Estimated by a model fitted to DFT

At the surrogate r2SCAN+rVV10 level, P4/mmm MnIr(112) on C2/m Ni3Sn4(001) shows a work of separation of 3.18 J/m².
At the surrogate r2SCAN+rVV10 level, a Ce(001) coating on ε-TaN-structured TaN(10−11) (remark: this method has passed no lab check, and failed one on pairs that react) shows a work of separation of 3.29 J/m².